Estimates from a network trained on simulations (not simulated directly):

Calculations on Zr2In2Ga2Ni8Mo (P-4m2) with ML-r2SCAN yield an rms Fermi velocity ⟨v_F²⟩^(1/2) of 3.09 ×10⁵ m/s.

Calculations on La2Pd4PbGe3 (P-4m2, No. 115) with ML-r2SCAN yield an rms Fermi velocity ⟨v_F²⟩^(1/2) of 5.23 ×10⁵ m/s.